Estimates, from a fitted model

For each compound: ML-estimated band gap [electronvolts]; ML-estimated T_m [K]
Ba2NdF7 9.3 1451
Si0.026Ge0.966In0.0016Sn0.0064 0.70 949
SbCl2F6 3.7 280
SnFe2S3 0.44 1212
Ama2 EuHgGeTe4 1.2 934
Gd2I2SO11 4.7 1179
CsKS 3.2 1001
Ba1.41Sr0.59SnO4 4.2 2151
P-1 MnP2SeO7 4.3 958
YTa2VO8 1.9 2095
KCeCuSe3 (Cmcm, orthorhombic) 1.4 1269
P4/nmm SiTeO 2.8 939
NaLaTiO4 4.1 1799
CsCuSe2N4 2.1 554
NaCaSb 1.4 1350
Zn0.5Be0.5Rh2O4 (Fd-3m, cubic) 2.1 1881